ML estimates for real and hypothetical materials (not simulated directly).

Task: estimate the ML model of the study of adsorption in HSE06 (starting from r2SCAN's structures) result for the (110) surface of IrAgB (space group Fdd2).
Answer: adsorption energy of CO by HSE06 -1.92 eV

Q: What does an ML model of the study of adsorption in HSE06+D4 (starting from r2SCAN's structures) give for the (110) surface of MgBeTe$_{2}$P$_{4}$ (space group I-4)?
A: The adsorption energy of S by HSE06+D4 is -0.84 eV.

Q: What does ML-DFT (r2SCAN) give for the (100) surface of SrCu$_{7}$Au$_{12}$ (space group P-42m)?
A: The adsorption energy of H by r2SCAN is -0.21 eV.

Task: estimate the ML-RPBE result for the (100) surface of Mg$_{7}$InSn$_{2}$ (space group I4/mmm).
Answer: adsorption energy of N by RPBE -0.39 eV

Task: estimate the ML model of the study of adsorption in HSE06+D4 (starting from r2SCAN's structures) result for the (010) surface of Cs$_{2}$Cr$_{4}$O$_{13}$ (space group Pc).
Answer: adsorption energy of S by HSE06+D4 1.05 eV

Q: What does an ML model of the study of adsorption in HSE06 (starting from r2SCAN's structures) give for the (010) surface of YTaO$_{4}$ (space group P2/c)?
A: The adsorption energy of OH by HSE06 is 2.24 eV.

Q: What does ML-DFT (r2SCAN) give for the (001) surface of La3Hf2N6 (space group I4/mmm)?
A: The adsorption energy of O by r2SCAN is 0.25 eV.

Task: estimate the ML model of the study of adsorption in HSE06 (starting from r2SCAN's structures) result for the (10-1) surface of Zr7Bi7Mo3OsPd14 (space group P21/m).
Answer: adsorption energy of H by HSE06 -0.62 eV

Q: What does ML-RPBE give for the (111) surface of YZn$_{3}$ (space group Pm-3m)?
A: The adsorption energy of CO by RPBE is -0.83 eV.

Task: estimate the ML-RPBE result for the (100) surface of CrNbO$_{4}$ (space group I4$_{1}$md).
Answer: adsorption energy of CO by RPBE -0.49 eV

Task: estimate the ML model of the study of adsorption in HSE06+D4 (starting from r2SCAN's structures) result for the (001) surface of Ag$_{2}$CdSnSe$_{4}$ (space group I-42m).
Answer: adsorption energy of CO by HSE06+D4 -0.23 eV

Task: estimate the ML-BEEF-vdW, on RPBE's structures result for the (10-2) surface of LaBi$_{3}$O$_{6}$ (space group P2$_{1}$/m).
Answer: adsorption energy of S by BEEF-vdW 0.64 eV

Task: estimate the ML-RPBE result for the (100) surface of VH$_{2}$ (space group P4$_{2}$/mnm).
Answer: adsorption energy of S by RPBE -1.38 eV

Task: estimate the ML-DFT (r2SCAN) result for the (102) surface of SrSn(GaO$_{3}$)$_{2}$ (space group P2$_{1}$2$_{1}$2$_{1}$).
Answer: adsorption energy of CH3 by r2SCAN 0.27 eV

Q: What does an ML model of the study of adsorption in HSE06 (starting from r2SCAN's structures) give for the (112) surface of Ru3As (space group I4/mmm)?
A: The adsorption energy of S by HSE06 is -1.91 eV.

Q: What does ML-RPBE give for the (01-12) surface of ordered Mg$_{0.5}$Cd$_{0.5}$Te (space group R-3m)?
A: The adsorption energy of C by RPBE is 4.53 eV.